Calculated results with some random noise added

approximate r2SCAN run on SiC (P63mc), Mn migration by the interstitial mechanism, 4H, charge +1 (remark: The lowest form's or the saddle's largest moves, in the smaller cell and then in HSE06, add up to over 0.8 Å, so HSE06's value is less sure; At the highest saddle the closed shell isn't the lowest electronic state; If the spin changes on the way, to 2 unpaired electrons, the barrier in r2SCAN in the smaller cell could be as low as 3.01 eV; If the spin changes on the way, to 4 unpaired electrons, the barrier in r2SCAN could be as low as 2.41 eV; If the spin changes on the way, to 4 unpaired electrons, the barrier in HSE06 could be as low as 2.28 eV) finished: migration barrier (within the (0 0 1) plane) = 3.82 eV
approximate HSE06 run on alpha-quartz SiO₂ (P3₂21, trigonal), Zr at the Si position next to S at the O position (Zr_Si–S_O) finished: transition level above valence band (0/-1) = 7.43 eV
approximate HSE06 run on beta-Ga₂O₃, Ti at the Ga position next to S at the O position (Ti_Ga–S_O) (remark: S_O–Ti_Ga(+5) may not be converged) finished: transition level above valence band (+5/+3) = 1.74 eV
approximate r2SCAN run on rutile TiO₂, interstitial Ca diffusion, +2 charge state (remark: The test that the top is a first-order saddle didn't settle) finished: migration barrier (along [0 0 1]) = 1.29 eV
approximate HSE06 run on hafnium zirconium oxide HfZrO₄ (Pc, monoclinic), W at the Hf position next to Ga at the Hf position (W_Hf–Ga_Hf), an ordered alloy (remark: a level of Ga_Hf–W_Hf may be missing) finished: transition level above valence band (-1/-2) = 4.9 eV
approximate HSE06 run on hafnium oxide HfO₂ (Pca2₁, orthorhombic), Y at the Hf position next to Sr at the Hf position (Y_Hf–Sr_Hf) finished: binding energy (positive if they attract) (between neutral defects) = 0.3 eV
approximate HSE06 run on sapphire (Al₂O₃), interstitial O next to interstitial O (Oᵢ–Oᵢ) (remark: O_i–O_i(-4) may not be converged) finished: binding energy (positive if they attract) (O_i(-2) + O_i(-2) → O_i–O_i(-4)) = 0.03 eV
approximate r2SCAN run on rutile SnO₂, interstitial vanadium diffusion, +3 charge state, unpaired electrons: 2 finished: migration barrier (along [0 0 1]) = 0.62 eV
approximate HSE06 run on h-BN, missing B atom next to Mg at the B position (V_B–Mg_B) (remark: Mg_B–v_B(-3) may not be converged; Mg_B–v_B(-4) may not be converged; Mg_B–v_B can rearrange into a lower defect) finished: transition level above valence band (-3/-4) = 5.25 eV
approximate HSE06 run on cubic BAs, Si at the B position next to Si at the B position (Si_B–Si_B) finished: binding energy (positive if they attract) (Si_B(+1) + Si_B(+1) + e⁻ → Si_B–Si_B(+1)) = -0.27 eV
approximate HSE06 run on Si, interstitial Cl atom next to a substitutional Sb impurity (Clᵢ–Sb_Si) (remark: Sb_Si–Cl_i(+2) is lower with its parts further apart) finished: binding energy (positive if they attract) (Sb_Si(+1) + Cl_i(+1) → Sb_Si–Cl_i(+2)) = -0.44 eV
approximate r2SCAN run on rock-salt TaC, interstitial N diffusion finished: migration barrier (in all three dimensions) = 0.47 eV
approximate HSE06 run on wurtzite GaN (P63mc), Ge on Ga's site next to Li on Ga's site finished: binding energy (positive if they attract) (Ge_Ga(+1) + Li_Ga(-1) → Ge_Ga–Li_Ga(0)) = 0.79 eV
approximate HSE06 run on zircon-type HfSiO₄, interstitial Zr diffusion, +2 charge state finished: migration barrier (along [0 0 1]) = 0.03 eV
approximate HSE06 run on indium gallium zinc oxide InGaZnO₄ (P2/m, monoclinic), F at the O position next to Al at the Zn position (F_O–Al_Zn), an ordered alloy finished: binding energy (positive if they attract) (between neutral defects) = -0.59 eV
approximate HSE06 run on aluminum nitride AlN, Ca at the Al position next to Be at the Al position (Ca_Al–Be_Al) (remark: the host may rearrange around Be_Al–Ca_Al(+1)) finished: binding energy (positive if they attract) (Be_Al(0) + Ca_Al(+1) → Be_Al–Ca_Al(+1)) = 1.15 eV
approximate HSE06 run on bixbyite In2O3 (Ia-3), Si on In's site next to Si on In's site finished: binding energy (positive if they attract) (Fermi level at mid-gap) = 0.39 eV
approximate r2SCAN run on rhombohedral YOF, interstitial P diffusion, +5 charge state (remark: r2SCAN's barrier changed by -0.77 eV from the smaller supercell to the larger, so it may not be converged in the cell's size; In r2SCAN another form that isn't compact lies up to 0.1 eV below the one that the barrier counts from; In r2SCAN the search met a form with two or more host atoms on other elements' sites, 4.0 eV under the path's top; The r2SCAN search in 96 sites also met a path whose top is at only about 1.8 eV; The lowest form's or the saddle's largest moves, in the smaller cell and then in HSE06, add up to over 0.8 Å, so HSE06's value is less sure) finished: migration barrier (within the (0 0 1) plane) = 2.5 eV